orthorhombic antiperovskite Sr3SiO, iron-on-strontium substitution, at the allowed chemical potentials that minimize its formation energy by ML-r2SCAN+rVV10 with HSE06 band edges (remark: further charges may be stable) => formation energy for EF in the middle of the band gap 2.6 eV
CdPdF6 (P21), praseodymium-on-cadmium substitution, at the allowed chemical potentials that minimize its formation energy by ML-r2SCAN with HSE06 band edges (remark: further charges may be stable) => formation energy for EF in the middle of the band gap 0.6 eV
Ag2HfF6 (P-62m), tantalum-on-hafnium substitution, at the allowed chemical potentials that minimize its formation energy by ML-r2SCAN with HSE06 band edges (remark: further charges may be stable) => formation energy for EF in the middle of the band gap 2.0 eV
GeAs4Te7 (P-3m1), Ge on Te's site by an ML model of the study of a defect (r2SCAN+rVV10, against HSE06's band edges) (remark: further charges may be stable) => ΔHf of the defect at EF = E_VBM + Eg/2 in its most favorable growth limit 0.6 eV
Mg2PtSnO6 (P21/c), oxygen vacancy defect, at the allowed chemical potentials that minimize its formation energy by ML-r2SCAN with HSE06 band edges (remark: further charges may be stable) => formation energy for EF in the middle of the band gap 2.4 eV
Cu2CdGeS4 (Pc), cadmium vacancy defect, at the allowed chemical potentials that minimize its formation energy by ML-r2SCAN with HSE06 band edges (remark: further charges may be stable) => formation energy for EF in the middle of the band gap 0.9 eV
YVO4 (Cmcm), Dy on Y's site, in the growth that favours it most by ML-r2SCAN with HSE06 band edges (remark: further charges may be stable) => formation energy for EF in the middle of the band gap 0.4 eV
Ca2Ge2As3P (C2), calcium-on-germanium antisite, at the allowed chemical potentials that minimize its formation energy by ML-r2SCAN+rVV10 with HSE06 band edges (remark: further charges may be stable) => formation energy for EF in the middle of the band gap 2.2 eV
ZnO (P63mc), Li on Zn's site, in the growth that favours it most by ML-r2SCAN with HSE06 band edges (remark: further charges may be stable) => formation energy for EF in the middle of the band gap 0.8 eV
GaAl3O6 (R-3), interstitial H by an ML model of the study of a defect (r2SCAN, against HSE06's band edges, with one trapped carrier's self-interaction removed) (remark: further charges may be stable) => ΔHf of the defect at EF = E_VBM + Eg/2 in its most favorable growth limit 1.7 eV
Cd4GeSb2Te3Se7 (Pnma), selenium vacancy defect, at the allowed chemical potentials that minimize its formation energy by ML-r2SCAN+rVV10 with HSE06 band edges (remark: further charges may be stable) => formation energy for EF in the middle of the band gap 1.2 eV
Fe6As4O15 (P-1), arsenic vacancy defect, at the allowed chemical potentials that minimize its formation energy by ML-r2SCAN with HSE06 band edges (remark: further charges may be stable) => formation energy for EF in the middle of the band gap 2.1 eV